# Properties predicted by machine learning for real and hypothetical materials (not first-principles results)

When Al2Sn2O7 [P-4] is calculated with ML-DFT-HSE06, the estimated band gap is 3.7 eV.
When SrLaNi2Ge4 [R-3m] is calculated with ML-DFT-HSE06, the estimated band gap is 0.0 eV.
When Ta3V7Hg7Se23 [P3m1] is calculated with ML-DFT-HSE06, the estimated band gap is 0.3 eV.
We ran ML-HSE06 with spin-orbit coupling on ordered Cd0.75Mg0.25S [I-42m] and found that its estimated band gap is 2.7 eV.
We ran ML-DFT-HSE06 on PdAs2O6 [Pmna] and found that its estimated band gap is 3.7 eV.
When AgIrO [P213] is calculated with ML-QSGW, the estimated band gap is 0.9 eV.
When CdSb [Pbca] is calculated with ML-DFT-HSE06, the estimated band gap is 0.5 eV.
We ran ML-DFT-HSE06 on Pd2MnInSe4 [I-4] and found that its estimated band gap is 0.0 eV.
We ran ML-DFT-HSE06 on LiAgFe2S4 [Pc] and found that its estimated band gap is 2.1 eV.
We ran ML-DFT-HSE06 on ZnMo3Se3 [P63/m] and found that its estimated band gap is 0.0 eV.
When Cs2InAlSe4 [I-42m] is calculated with ML-DFT-HSE06, the estimated band gap is 3.3 eV.
When Co2Zn2C [Cmcm] is calculated with ML-DFT-HSE06, the estimated band gap is 0.0 eV.
When Sb2TeS2 [P-3m1] is calculated with ML-DFT-HSE06, the estimated band gap is 1.0 eV.
We ran ML-GW (G0W0 from r²SCAN) on Cs2NbAs4SeS5 [Cc] and found that its estimated band gap is 2.0 eV.
We ran ML-DFT-HSE06 on SrLi2SiSe4 [I-42m] and found that its estimated band gap is 2.9 eV.
When SiSn2Hg2Se8 [P-1] is calculated with ML-DFT-HSE06, the estimated band gap is 1.5 eV.
We ran ML-DFT-HSE06 on CaSc2Se2S2 [Pmmm] and found that its estimated band gap is 1.8 eV.
We ran ML-DFT-HSE06 on Si11H11IN2O2 [P-1] and found that its estimated band gap is 3.1 eV.
We ran ML-DFT-HSE06 on C17H16INO2 [P21] and found that its estimated band gap is 4.0 eV.
We ran ML-DFT-HSE06 on LiYGeS3 [P21/m] and found that its estimated band gap is 1.9 eV.
When CaCu3Ga2 [P-31m] is calculated with ML-DFT-HSE06, the estimated band gap is 0.0 eV.
When Zr6ON2 [P-31m] is calculated with ML-DFT-HSE06, the estimated band gap is 0.0 eV.
We ran ML-DFT-HSE06 on GaMoReO8 [P3m1] and found that its estimated band gap is 4.7 eV.
We ran ML-DFT-HSE06 on CuInMo3O8 [P-1] and found that its estimated band gap is 1.5 eV.
We ran ML-DFT-HSE06 on Mg2ZnTeO6 [R3] and found that its estimated band gap is 4.2 eV.
When Y2NbTe12Mo3 [P4mm] is calculated with ML-DFT-HSE06, the estimated band gap is 0.0 eV.
When Sr5Si2P6 [Pbam] is calculated with ML-DFT-HSE06, the estimated band gap is 0.7 eV.
We ran ML-DFT-HSE06 on Pb4Hf2Nb2O13 [P1] and found that its estimated band gap is 3.3 eV.
When Ba4CeGaH2W2N9 [Amm2] is calculated with ML-DFT-HSE06, the estimated band gap is 1.5 eV.
When CaGd2BeO5 [Pnma] is calculated with ML-DFT-HSE06, the estimated band gap is 5.0 eV.
We ran ML-HSE06 with spin-orbit coupling on BiAs3 [R-3m] and found that its estimated band gap is 0.0 eV.
When BaAs2Se4 [Pnma] is calculated with ML-DD-r²SCANH with spin-orbit coupling, the estimated band gap is 1.4 eV.